Predictions of a model fitted to DFT for real and hypothetical materials (not calculations):

ML-DFT-r2SCAN predicts that glassy TiO2–B2O3–GeO2 (51.2 mol% TiO2, 19 mol% B2O3, 29.8 mol% GeO2) (remark: a learned potential made the glass) has a static dielectric constant of 10.6. ML-r2SCAN+rVV10 gives Br6LiRb2Y [No. 225] an electron effective mass of 1.61 m_e. ML-DFT-r2SCAN gives Be2Al3BS8 [P-4] an electronic permittivity by r2SCAN of 5.03. ML-r2SCAN+rVV10 gives glassy HfO2-GeO2 (molar ratio 89:11) (remark: a learned potential made the glass) a formation energy of -3.51 eV/atom.